Provenance: each value below was estimated by a machine-learned model emulating the named method, and none was calculated or measured. Some random noise has been added.

Going by surrogate HSE, the binding energy Eb for neutral defects (energy released on pairing) for the vacancy–S complex (V_{O}–Sᵢ) in rutile SnO₂ should be 4.9 eV.
With surrogate HSE, the binding energy (positive if they attract) (between neutral defects) for an Au$_\text{i}$-S$_\text{i}$ pair in diamond (carbon) is about 1.8 eV.
For Al incorporated on the Ga sublattice adjacent to Nb incorporated on the In sublattice in CuAu-I ordered In0.5Ga0.5As (ordered alloy), the binding energy (positive if they attract) (between neutral defects) expected from surrogate HSE is about 0.13 eV.
The value we adopt for the surrogate HSE E_bind (neutral pair from neutral constituents, isolated defects minus complex) of C on N's site next to interstitial Li in BN (F-43m) is 4.00 eV.
